All results below come from a machine-learned surrogate that estimates what the named method would give; none is a calculation or measurement. Some random noise has been added.

[ML-predicted r2SCAN+rVV10] The work of separation for Na(110) on TaN-ended TaN(0001) (ε-TaN structure) with O at 5.4 atoms per nm² where the two meet (remark: this method has passed no lab check, and failed one on pairs that react) is 2.7 J/m2.
Within ML-predicted r2SCAN, the work of separation (relaxed, with the impurity staying on whichever surface gives the lower energy) for a film of Nb(110) on Ta-ended CuAl2-type Ta2B(001) with 0.44 ML of H at the interface (remark: not checked against measurements) comes to 3.84 J/m2.
For a system consisting of the interface between Ru(0001) and fluorite-type CaF2(111) containing an amount of H equivalent to 0.92 ML (remark: not checked against measurements), the ML-predicted r2SCAN relaxed separation work is 0.1 J/m2.
The ML-predicted r2SCAN result for the film-substrate work of separation (including relaxation, with the impurity remaining on the surface where it is more stable) of a layer of In(101) on a substrate of MoSi-ended Mo3Si(001) (A15 structure) with B at 9.3 atoms per nm² sandwiched between them (remark: not checked against measurements) is about 1.7 J/m².
The table lists the ML-predicted r2SCAN+rVV10 separation energy per unit area (after relaxation, impurity kept on the side that minimizes the energy) for the Pt(111)/MgGa2O4(001) (spinel structure) interface after the addition of B at 3.6 atoms per nm² (remark: this method failed a lab check: a work of adhesion's change between two substrates) as about 1.5 J/m².
The work of separation (relaxed, with the impurity staying on whichever surface gives the lower energy) that ML-predicted r2SCAN+rVV10 assigns to N-ended TaN(10-12) (tungsten carbide structure) coated with Cu(001), with 8.0 H atoms per square nanometre at the boundary (remark: this method has passed no lab check, and failed one on pairs that react) is 1.57 J/m2.
Within ML-predicted r2SCAN, the relaxed film-substrate work of separation for corundum-type Al2O3(11-20) covered first with 5.6e14 B atoms per square centimetre and then with Nb(110) (remark: not checked against measurements) comes to 1.51 J/m².
The table lists the ML-predicted r2SCAN+rVV10 impurity-modified work of separation for Ba(110) on Sc2O3(110) (bixbyite structure) with an amount of B equivalent to 1.62 ML trapped beneath the film (remark: this method failed a lab check: a work of adhesion's change between two substrates) as 0.73 J/m2.
Note on a layer of Cu(111) on a substrate of Y2O3(110) (bixbyite structure) with a sheet density of 6.3e14 C atoms per cm² sandwiched between them (remark: this method failed a lab check: a work of adhesion's change between two substrates): work of adhesion (energy per area to part the interface into relaxed surfaces, leaving the impurity where the energy is lower) with ML-predicted r2SCAN+rVV10 is about 1.07 J/m2.
We consider a layer of Cr(110) on a substrate of NaF(001) (rock salt structure) with a sheet density of 8.0e14 Mn atoms per cm² sandwiched between them (remark: not checked against measurements), for which the ML-predicted r2SCAN relaxed adhesion energy (work per area to split the interface, minimized over which surface keeps the impurity) is 0.9 J/m2.
In ML-predicted r2SCAN, the relaxed separation work associated with Sc(0001) deposited over O at 0.40 monolayer coverage on sinoite-type Si2N2O(110) (remark: not checked against measurements) is 2.2 J/m2.
Next is Cu(001) on TiSi-ended Ti5Si3(0001) (Mn5Si3 structure) with 9.4 Mg atoms per square nanometre where the two meet (remark: this method has passed no lab check, and failed one on pairs that react), where ML-predicted r2SCAN+rVV10 puts the relaxed separation work (lower of the values for leaving the impurity on the film or on the substrate) at about 2.4 J/m².
The film-substrate work of separation (including relaxation, with the impurity remaining on the surface where it is more stable) for the Au(111)-on-TiSi2(010) (C49 structure) interface carrying B impurities at 4.0e14 cm⁻² (remark: not checked against measurements), according to ML-predicted r2SCAN, is 1.6 J/m².
For a system consisting of the Cr(110)/LaOBr(001) (matlockite structure) boundary decorated with 8.7e14 atoms/cm² of C (remark: not checked against measurements), the ML-predicted r2SCAN separation energy per unit area (after relaxation, impurity kept on the side that minimizes the energy) is 0.1 J/m2.
Based on ML-predicted r2SCAN+rVV10, the relaxed separation energy per unit area for the interface between Rh(001) and orthorhombic perovskite-type LaScO3(100) containing Ti at a dose of 1.3e15 cm^-2 (remark: this method failed a lab check: a work of adhesion's change between two substrates) is estimated at 2.5 J/m².
Within the ML-predicted r2SCAN approximation, the relaxed work of separation (cost per unit area of detaching the film, with the impurity on the more favourable face) for Rh(111) deposited over an amount of B equivalent to 1/4 ML on rutile-type TiO2(101) (remark: not checked against measurements) takes the value 1.5 J/m2.
